Task: estimate the ML-r²SCAN result for amorphous Se76Mg17Al7 oxide (remark: a learned potential made the glass).
Answer: form. energy -1.8 eV atom⁻¹

Task: estimate the ML-r2SCAN+D3 result for a-Se-Ge-Si (21 at.% Ge and 13 at.% Si, balance Se) (remark: a learned potential made the glass).
Answer: form. energy -0.3 eV atom⁻¹

Q: What does ML-r2SCAN+D3 give for a-S-As-Si-Te-Sb (27 at.% As, 6 at.% Si, 6 at.% Te and 4 at.% Sb, balance S) (remark: a learned potential made the glass)?
A: The form. energy is -0.2 eV atom⁻¹.

Task: estimate the ML-r2SCAN+D3 result for a-Se-Sb-Ge (13 at.% Sb and 13 at.% Ge, balance Se) (remark: a learned potential made the glass).
Answer: form. energy -0.1 eV atom⁻¹

Q: What does ML-r²SCAN give for amorphous silicon aluminum tantalum oxide (Si$_{0.57}$Al$_{0.31}$Ta$_{0.12}$O$_{1.905}$) (remark: a learned potential made the glass)?
A: The form. energy is -3.0 eV atom⁻¹.

Task: estimate the ML-r²SCAN result for amorphous Mg39Si34Al23Ti4 oxide (remark: a learned potential made the glass).
Answer: form. energy -3.0 eV atom⁻¹

Task: estimate the ML-r²SCAN result for a-Sc-Mg-O (cation ratio Sc:Mg = 89:11) (remark: a learned potential made the glass).
Answer: form. energy -3.4 eV atom⁻¹

Task: estimate the ML-r²SCAN result for a-GeLaON (32.9 at.% Ge, 2.5 at.% La, 54.9 at.% O and 9.7 at.% N) (remark: a learned potential made the glass).
Answer: form. energy -1.9 eV atom⁻¹

Q: What does ML-r²SCAN give for a-TiAlON (27.2 at.% Ti, 8.1 at.% Al, 60.8 at.% O and 3.9 at.% N) (remark: a learned potential made the glass)?
A: The form. energy is -2.7 eV atom⁻¹.

Q: What does ML-r²SCAN give for a-SiLaScON (27.5 at.% Si, 6.4 at.% La, 1.8 at.% Sc, 58.5 at.% O and 5.8 at.% N) (remark: a learned potential made the glass)?
A: The form. energy is -2.9 eV atom⁻¹.

Q: What does ML-r²SCAN give for a-TaSiTiYON (18.1 at.% Ta, 8.9 at.% Si, 4.4 at.% Ti, 2.7 at.% Y, 45.4 at.% O and 20.4 at.% N) (remark: a learned potential made the glass)?
A: The form. energy is -2.3 eV atom⁻¹.

Q: What does ML-r²SCAN give for amorphous lanthanum aluminum tantalum silicon oxide (La$_{0.42}$Al$_{0.33}$Ta$_{0.18}$Si$_{0.07}$O$_{1.715}$) (remark: a learned potential made the glass)?
A: The form. energy is -3.4 eV atom⁻¹.